Rough figures, taken from calculations and perturbed at random

[approximate HSE06] 2H-tungsten diselenide, vacancy–niobium defect pair (v_W–Nb_W): binding energy (positive if they attract) (Nb_W(-1) + v_W(0) → Nb_W–v_W(-1)) = 0.21 eV
[approximate HSE06] wurtzite AlN (space group P63mc), Li on Al's site next to Li on Al's site (remark: the host may rearrange around Li_Al–Li_Al(0); Li_Al–Li_Al can rearrange into a lower defect): binding energy (positive if they attract) (between neutral defects) = 0.74 eV
[approximate HSE06] diamond-cubic germanium (space group Fd3̄m, no. 227), carbon–bismuth defect pair (C_Ge–Bi_Ge): binding energy (positive if they attract) (Bi_Ge(+1) + C_Ge(0) → Bi_Ge–C_Ge(+1)) = 0.31 eV
[approximate HSE06] beta-gallia, vacancy–magnesium defect pair (v_O–Mg_Ga): binding energy (positive if they attract) (between neutral defects) = 1.71 eV
[approximate HSE06] zinc blende gallium(III) phosphide, tellurium–silicon defect pair (Te_P–Si_Ga): binding energy (positive if they attract) (Si_Ga(+1) + Te_P(+1) + 2 e⁻ → Si_Ga–Te_P(0)) = 1.28 eV
[approximate HSE06] tungstenite (tungsten disulphide) (space group P6₃/mmc, no. 194), tantalum–nitrogen defect pair (Ta_W–N_S): binding energy (positive if they attract) (N_S(-1) + Ta_W(-1) → N_S–Ta_W(-2)) = -1.05 eV
[approximate HSE06] monoclinic hafnium dioxide, zirconium–lutetium defect pair (Zr_Hf–Lu_Hf): binding energy (positive if they attract) (Fermi level at mid-gap) = 0.33 eV
[approximate HSE06] alpha-aluminium oxide (space group R3̄c, no. 167), vacancy–nitrogen defect pair (v_Al–N_O) (remark: N_O–v_Al can rearrange into a lower defect; v_Al can rearrange into a lower defect): binding energy (positive if they attract) (between neutral defects) = 3.44 eV
[approximate HSE06] 4H-silicon carbide, nitrogen–magnesium defect pair (N_C–Mg_Si): binding energy (positive if they attract) (Mg_Si(-2) + N_C(+1) → Mg_Si–N_C(-1)) = 1.98 eV
[approximate HSE06] CuAu-type As₂GaIn, vacancy–silicon defect pair (v_As–Si_Ga), an ordered alloy: binding energy (positive if they attract) (Si_Ga(+1) + v_As(+1) + 2 e⁻ → Si_Ga–v_As(0)) = 0.04 eV
[approximate HSE06] wurtzite GaN (space group P63mc), O on N's site next to interstitial F (remark: F_i can rearrange into a lower defect): binding energy (positive if they attract) (O_N(+1) + F_i(-1) → O_N–F_i(0)) = 1.06 eV
[approximate HSE06] quartz (silicon dioxide) (space group P3₂21, no. 154), hydrogen–nitrogen defect pair (Hᵢ–N_O) (remark: N_O–H_i(-2) is lower with its parts further apart): binding energy (positive if they attract) (N_O(-1) + H_i(-1) → N_O–H_i(-2)) = -1.03 eV
[approximate HSE06] zinc-blende InP (space group F-43m), Cd on In's site next to S on P's site: binding energy (positive if they attract) (between neutral defects) = 1.19 eV
[approximate HSE06] zinc blende GeSi (space group F4̄3m, no. 216), fluorine–vacancy defect pair (Fᵢ–v_Si), an ordered alloy (remark: v_Si–F_i(0) can rearrange into a lower defect; F_i(+1) can rearrange into a lower defect; F_i can rearrange into a lower defect): binding energy (positive if they attract) (v_Si(-1) + F_i(+1) → v_Si–F_i(0)) = 1.78 eV
[approximate HSE06] hexagonal La2O3 (space group P-3m1), vacancy of La next to a vacancy of O: binding energy (positive if they attract) (v_La(-3) + v_O(0) → v_La–v_O(-3)) = -0.21 eV
[approximate HSE06] zinc-blende CdTe (space group F-43m), Ga on Cd's site next to interstitial H: binding energy (positive if they attract) (Ga_Cd(+1) + H_i(-1) → Ga_Cd–H_i(0)) = 0.52 eV
[approximate HSE06] alpha-quartz GeO2 (space group P3121), Y on Ge's site next to interstitial H (remark: Y_Ge can rearrange into a lower defect): binding energy (positive if they attract) (between neutral defects) = 5.38 eV
[approximate HSE06] HfZrO₄ (HZO) (space group Pc, no. 7), yttrium–strontium defect pair (Y_Hf–Sr_Hf), an ordered alloy: binding energy (positive if they attract) (Sr_Hf(-2) + Y_Hf(-1) → Sr_Hf–Y_Hf(-3)) = -0.41 eV
[approximate HSE06] C (carbon) (space group Fd3̄m, no. 227), magnesium–magnesium defect pair (Mg_C–Mg_C) (remark: Mg_C–Mg_C(+2) is lower with its parts further apart; Mg_C–Mg_C(+2) may not be converged; a lower state of Mg_C–Mg_C(+2) may be missing): binding energy (positive if they attract) (Fermi level at the valence band's top) = 3.15 eV
[approximate HSE06] c-silicon, carbon–nitrogen defect pair (Cᵢ–N_Si): binding energy (positive if they attract) (N_Si(+1) + C_i(0) → N_Si–C_i(+1)) = 3.22 eV
[approximate HSE06] 2H-molybdenum(IV) sulfide, vacancy–nitrogen defect pair (v_Mo–N_S) (remark: the host may rearrange around N_S–v_Mo(-2); N_S–v_Mo can rearrange into a lower defect): binding energy (positive if they attract) (N_S(-1) + v_Mo(-1) → N_S–v_Mo(-2)) = -0.17 eV
[approximate HSE06] rhombohedral lanthanum aluminum oxide (space group R3̄c, no. 167), strontium–strontium defect pair (Sr_La–Sr_La): binding energy (positive if they attract) (Fermi level at the conduction band's bottom) = -0.2 eV
[approximate HSE06] c-boron nitride, hydrogen–vacancy defect pair (Hᵢ–v_N) (remark: v_N–H_i can rearrange into a lower defect; v_N can rearrange into a lower defect): binding energy (positive if they attract) (v_N(+1) + H_i(0) → v_N–H_i(+1)) = 3.81 eV
[approximate HSE06] InGaZnO4 (space group P2/m), Li on Zn's site next to a vacancy of In, an ordered alloy (remark: Li_Zn–v_In(0) can rearrange into a lower defect; the host may rearrange around Li_Zn–v_In(0); Li_Zn–v_In can rearrange into a lower defect; the host may rearrange around v_In(0)): binding energy (positive if they attract) (Li_Zn(0) + v_In(0) → Li_Zn–v_In(0)) = 1.02 eV
[approximate HSE06] bixbyite indium sesquioxide (space group Ia3̄, no. 206), molybdenum–carbon defect pair (Mo_In–C_O) (remark: a level of C_O–Mo_In may be missing): binding energy (positive if they attract) (between neutral defects) = 1.69 eV
[approximate HSE06] anatase TiO2 (space group I41/amd), F on O's site next to Y on Ti's site: binding energy (positive if they attract) (between neutral defects) = 3.36 eV
[approximate HSE06] baddeleyite (zirconium oxide), yttrium–carbon defect pair (Y_Zr–C_O) (remark: C_O–Y_Zr(+5) may not be converged; C_O(+6) may not be converged): binding energy (positive if they attract) (C_O(+6) + Y_Zr(-1) → C_O–Y_Zr(+5)) = 1.05 eV
[approximate HSE06] tetragonal strontium titanium oxide (space group I4/mcm, no. 140), scandium–aluminum defect pair (Sc_Ti–Al_Ti) (remark: sensitive to the host's soft mode; the perfect host can distort, which the reference lacks; the host may rearrange around Al_Ti–Sc_Ti(0)): binding energy (positive if they attract) (between neutral defects) = -0.04 eV
[approximate HSE06] beta-silicon nitride, hydrogen–titanium defect pair (Hᵢ–Ti_Si): binding energy (positive if they attract) (Ti_Si(0) + H_i(-1) → Ti_Si–H_i(-1)) = 0.88 eV
[approximate HSE06] B3 aluminum arsenide, hydrogen–vacancy defect pair (Hᵢ–v_Al) (remark: v_Al–H_i can rearrange into a lower defect; v_Al can rearrange into a lower defect): binding energy (positive if they attract) (v_Al(-2) + H_i(+1) → v_Al–H_i(-1)) = 2.45 eV